Throughout this document, values are a machine-learned model's estimates of what the named functional would produce, not calculations or measurements. Some random noise has been added.

Checked the ML-predicted r²SCAN interfacial dopant segregation energy for one Co atom in an interstitial position at the junction of Cr and Si (001) (remark: an idealized interface) and got -2.43 eV.
If you need the segregation energy (minimum dopant energy over interface sites minus its energy within the semiconductor) for the Zn_Si substitutional defect at an interface site in the YRh/Si (001) stack (remark: an idealized interface), ML-predicted r²SCAN gives -2.3 eV.
ML-predicted r²SCAN | substitutional Sn at the plane of contact between a-Al₂Hf₂O₇ and Si (001) (remark: an idealized interface; a learned potential made the glass) | segregation energy (final minus initial energy as the dopant leaves the semiconductor interior for the best interface site) | 0.2 eV
Evaluating the segregation energy for the Co interstitial at the Mo (bcc)/Si (111) interface (remark: an idealized interface) with ML-predicted r²SCAN gives -2.08 eV.
If you need the bulk-to-interface transfer energy (dopant energy at the best interface site minus that in the semiconductor) for a single As atom replacing Si at the plane of contact between a-Ta₀.₇Ga₀.₃O₂.₂ and Si (001) (remark: an idealized interface; a learned potential made the glass), ML-predicted r²SCAN gives about -0.5 eV.
Checked the ML-predicted r²SCAN minimum segregation energy (interface minus semiconductor interior, at the most favourable site) for Zn on a host lattice site where Hf (hcp) meets Ge (001) (remark: an idealized interface) and got about -1.6 eV.
Result for an extra W atom between lattice sites placed at the TaSi₂ (CrSi2 type)-on-Ge (111) interface (remark: an idealized interface), ML-predicted r²SCAN level, segregation energy (minimum dopant energy over interface sites minus its energy within the semiconductor): -3.74 eV.
The ML-predicted r²SCAN result for the interfacial segregation energy (energy at the preferred interface site, taking the semiconductor interior as zero) of Nb at an interstitial site at the interface that Si (001) forms with a-Ga₀.₉Al₀.₁O₁.₅ (remark: an idealized interface; a learned potential made the glass) is about -0.36 eV.
The entry for a single H interstitial at the junction of VIr and Si (111) (remark: an idealized interface) records the ML-predicted r²SCAN segregation energy (negative when the best interface site is more stable than a site inside the semiconductor) as about -1.1 eV.
For the interfacial segregation energy (energy at the preferred interface site, taking the semiconductor interior as zero) of an interstitial C atom at the buried interface of WGe₂ (MoSi2 type)-covered Si (001) (remark: an idealized interface), ML-predicted r²SCAN yields about -2.7 eV.
Within the ML-predicted r²SCAN approximation, the interfacial dopant segregation energy for substitutional Be at the interface between a-Ho₂Si₂O₇ and Si (001) (remark: an idealized interface; a learned potential made the glass) takes the value about -1.0 eV.
For a system consisting of one In atom in place of a host Si atom placed at the V₃Si (A15)-on-SiGe (001) interface (remark: an idealized interface), the ML-predicted r²SCAN segregation energy (negative when the best interface site is more stable than a site inside the semiconductor) is about -1.26 eV.
At the ML-predicted r²SCAN level, the segregation energy (dopant energy at the best interface site minus that inside the semiconductor) for the Cr interstitial at the Si (111) face beneath a layer of Ir₂Si (remark: an idealized interface) is -1.85 eV.
This section concerns the Mo₃Ge (A15)/Ge (001) heterointerface hosting the Si-on-Ge substitution (remark: an idealized interface), whose segregation energy (best interface site versus semiconductor bulk, negative values favour pile-up) in ML-predicted r²SCAN is -0.52 eV.
For a system consisting of one Zn atom in an interstitial position at the Y₅Ge₃/Si (111) interface (remark: an idealized interface), the ML-predicted r²SCAN best-site segregation energy (interface minus semiconductor interior) is -2.3 eV.
For the CaGe/Ge (110) interface with Sn at a site normally held by Ge (remark: an idealized interface), the interfacial dopant segregation energy expected from ML-predicted r²SCAN is 0.6 eV.
For substitutional Te at the La/Si (110) interface (remark: an idealized interface), the dopant segregation energy expected from ML-predicted r²SCAN is -3.7 eV.
Within the ML-predicted r²SCAN approximation, the minimum segregation energy (interface minus semiconductor interior, at the most favourable site) for a single Ge atom replacing Si at the interface that Si (001) forms with a-TaYO₄ (remark: an idealized interface; a learned potential made the glass) takes the value about 0.1 eV.
